| Compound | Space group | Method | Predicted band gap [eV] |
|---|---|---|---|
| Ca5O4F | P1, triclinic | ML-HSE | 0.86 |
| H12C11NO2 | C2/m, monoclinic | ML-HSE | 3.54 |
| Ta3TiBa4O12 | P4/mmm, tetragonal | ML-HSE | 0.00 |
| C25H31O2Rh | P1 | ML-HSE | 3.45 |
| RuZn3N3 | Cmcm, orthorhombic | ML-HSE | 0.07 |
| CeKCs2F6 | Fm-3m, cubic | ML-HSE | 3.83 |
| ZrTiGaSn5Cl12 | Cmc21 | ML-HSE | 2.12 |
| CaCu4O8 | R-3m | ML-HSE | 0.76 |
| Nb2ZnVSc2O2 | P-4m2, tetragonal | ML-HSE | 0.00 |
| Pa2O5H2 | Cmmm, orthorhombic | ML-DD-r2SCANH with spin-orbit coupling | 4.89 |
| Ba7Ti(O2)8 | P21 | ML-HSE | 4.32 |
| Y15LaO24 | C2, monoclinic | ML-HSE | 5.58 |